Throughout this document, values are a machine-learned model's estimates of what the named functional would produce, not calculations or measurements. Some random noise has been added.

The segregation energy (best interface site versus semiconductor bulk, negative values favour pile-up) for the Nb interstitial at the boundary between Si(001) and a film of amorphous Ta0.6Si0.4O2.3 (remark: an idealized interface; a learned potential made the glass), according to ML-estimated r2SCAN, is -0.2 eV.
In the ML-estimated HSE06 description of an extra Pt atom between lattice sites directly beside the Cu_i defect in rutile GeO2, the binding energy (separated minus paired, all defects neutral) is 0.8 eV.
For an extra Ti atom between lattice sites at the buried interface of Sc5Sn3-covered Si(001) (remark: an idealized interface), ML-estimated r2SCAN gives the interfacial segregation energy as about -1.39 eV.
Based on ML-estimated HSE06, the binding energy (neutral pair relative to its separate neutral parts, positive if bound) for the S adatom directly beside As at a site normally held by W in monolayer WS2 is estimated at 1.1 eV.
The ML-estimated HSE06 binding energy (neutral pair relative to its separate neutral parts, positive if bound) for substitutional Cr on the Te site immediately neighbouring one Ru atom in place of a host Te atom in monolayer MoTe2 is about 1.2 eV.
In ML-estimated HSE06, the binding energy (cost of moving the two defects far apart, all species neutral) associated with a single Sb atom replacing As next to P on the Ga sublattice in InGaAs2 is 0.38 eV.
Checked the ML-estimated r2SCAN segregation energy for the Pt (fcc)/Si(111) interface with a single O interstitial (remark: an idealized interface) and got -0.8 eV.
The ML-estimated HSE06 result for the neutral-pair binding energy of the Au interstitial immediately neighbouring one Al atom in an interstitial position in zinc-blende ZnS is 2.2 eV.
For the relaxed work of separation of Ce(111) in contact with ZrC(001) (rock salt structure) across an interface containing a sheet density of 8.1e14 B atoms per cm² (remark: this method has passed no lab check, and failed one on pairs that react), ML-estimated r2SCAN+rVV10 yields about 2.6 J/m².
For substitutional B on the Ge site directly beside a single H atom replacing Si in SiGe, the pair binding energy (neutral charge states, negative if unbound) expected from ML-estimated HSE06 is about 0.4 eV.
Evaluating the interfacial work of separation for Ag(111) bonded to SiO2(111) (α-cristobalite structure) with 2.9e14 atoms/cm² of B in between (remark: this method failed a lab check: a work of adhesion's change between two substrates) with ML-estimated r2SCAN+rVV10 gives about 0.7 J/m2.
For reference, the ML-estimated r2SCAN interfacial work of separation for Cr(110) in contact with Si3N4(10-10) (β-silicon nitride structure) across an interface containing 9.1 atoms/nm² of Al (remark: not checked against measurements) is 2.6 J/m2.
Result for ZrGe on Si(001) with Hf at an interstitial site at the interface (remark: an idealized interface), ML-estimated r2SCAN level, best-site segregation energy (interface minus semiconductor interior): -3.22 eV.
